Machine-learning estimates for possibly hypothetical materials:

amorphous La25P21Se30Al24 was studied in ML-r2SCAN+rVV10 (remark: a learned potential made the glass), where its density equals 4.8 g/cm³.
Mg3ZrO5 (space group C2/m) was studied in ML-r2SCAN meta-GGA, where its hole mass equals 2.2 m_e.
cesium hexafluorostannate (Cs2SnF6) (space group Fm-3m) was studied in ML-r2SCAN+U+rVV10 and HSE06, where its electronic permittivity equals 2.0.
Zn2TeSe (space group P-4m2) was studied in ML-r2SCAN+rVV10, where its mean linear thermal expansion at 300 K equals 8 ppm/K.
CrMoF7 (space group Cmcm) was studied in ML-r2SCAN meta-GGA (remark: without LO-TO splitting), where its highest zone-center phonon frequency equals 706 cm⁻¹.
A neutral vacancy on the In sublattice (V_In) in Ti2CoIn (space group P4/mmm) (In-rich conditions) was studied in ML-r2SCAN+rVV10, where its formation energy equals 2.3 eV.
The (211) surface of Ra2YbNbO6 (space group Fm-3m) (from the bulk band edges) was studied in ML-HSE06 hybrid DFT, where its ionization potential equals 6.4 eV.
an amorphous SiO2–HfO2 dielectric stack incorporating an interlayer of indium oxide was studied in ML-r2SCAN meta-GGA (remark: a learned potential made the glass; this method failed a lab check; the HfO2 is largely crystalline), where its threshold shift equals -0.17 V.
Within ML-r2SCAN meta-GGA, Ce5S4 (space group I4/m) is found to have a plasma frequency of 2.0 eV.
the LuSb3O9 (0 1 0) surface (space group P21/m) was studied in ML-r2SCAN meta-GGA, where its ionization potential equals 7.4 eV.
Within an ML model of a learned potential, amorphous Ge12S53Se35 is found to have a density of 2.9 g/cm³.
the K2Sr6MgSb5 (11-20) surface (space group P63/mcm) was studied in ML-r2SCAN+rVV10, where its surface energy equals 0.6 J/m².
Within ML-r2SCAN meta-GGA, YRh on Si(001) is found to have an interface energy of -0.3 J/m².
Mg2Mn2SiSnSe8 (space group P3221) was studied in ML-r2SCAN+rVV10, where its predicted band gap equals 0.8 eV.
Within ML-DD-RSH-CAM, interstitial H in SnSeS (space group P3m1) (remark: further charges may be stable) is found to have a transition level above valence band (+1/0) of 1.8 eV.
Cd4TeSe3 (space group Pmm2) was studied in ML-r2SCAN+rVV10, where its mean lattice thermal conductivity with one isotope of each element at 300 K by the Boltzmann equation in r2SCAN equals 4 W/(m K).